Task: estimate the ML model of a dielectric-dependent hybrid + spin-orbit coupling result for the KTaO3/LaScO3 heterojunction grown on K0.5Na0.5Ta0.75Nb0.25O3(001) (remark: this method failed a lab check).
Answer: hole barrier from the first layer into the second -0.21 eV

Task: estimate the ML-HSE06 + spin-orbit coupling result for the In0.9375Al0.0625As0.3125P0.6875/In0.6875Al0.3125P heterojunction grown on InP(001) (remark: this method failed a lab check).
Answer: electron barrier from the first layer into the second 0.49 eV

Task: estimate the ML model of a learned potential result for amorphous Te-As-Ge (15 at.% As and 13 at.% Ge, balance Te).
Answer: density 5.39 g/cm³

Task: estimate the ML-r²SCAN+rVV10 result for the CuPd(110)/Sr-ended SrHfO3(101) interface (remark: this method failed a lab check).
Answer: work of separation 1.16 J/m²

Task: estimate the ML-r²SCAN+rVV10 result for amorphous Al43La27Y15Hf15 oxynitride with 50% N (remark: a learned potential made the glass).
Answer: density 5.57 g/cm³

Q: What does ML-r²SCAN with HSE06 band edges give for Li_Ca in Ca11Al14O32 (#5) (under the most favorable growth conditions for the defect) (remark: further charges may be stable)?
A: The formation energy with Fermi level in mid gap is 1.34 eV.

Task: estimate the ML-r²SCAN+rVV10 with HSE06 band edges result for the TiN(001)/SrMoO4(112) interface.
Answer: electron barrier 0.49 eV

Q: What does ML-r²SCAN give for a (11-28)-oriented surface of Nb18ZnNi21Ge7 (#194)?
A: The surface energy is 2.44 J/m².

Task: estimate the ML-r²SCAN+D3 result for amorphous S-Si-Ga (18 at.% Si and 11 at.% Ga, balance S) (remark: a learned potential made the glass).
Answer: formation energy -0.48 eV/atom

Q: What does ML-r²SCAN give for amorphous Al-In-Sr (29 at.% In and 22 at.% Sr, balance Al) (remark: a learned potential made the glass; the modulus is about 15% above a fully relaxed glass's)?
A: The Young's modulus is 49.6 GPa.

Task: estimate the ML-r²SCAN+rVV10 result for amorphous Zr17.3Ca12Si10.8O43.1N16.8 (remark: a learned potential made the glass).
Answer: density 4.05 g/cm³

Q: What does ML-r²SCAN give for the Ca–W antisite pair in Ca2TiWO6 (#2) (charge: 0)?
A: The energy to exchange two nearby atoms is 2.72 eV.

Q: What does ML-r²SCAN give for Ca4Y2Mg6O13 (#47) (remark: without LO-TO splitting)?
A: The highest zone-center phonon is 653 cm⁻¹.

Q: What does ML-HSE give for Cd_P in Mg2CdP2 (#156) (remark: further charges may be stable)?
A: The transition level above valence band (0/-1) is 1.15 eV.

Task: estimate the ML-r²SCAN result for Rb3AuPb4 (Pmmn).
Answer: electron effective mass 0.41 electron masses

Q: What does ML-r²SCAN+rVV10 give for Sb2TeS5 (Cmcm)?
A: The electron effective mass is 0.240 electron masses.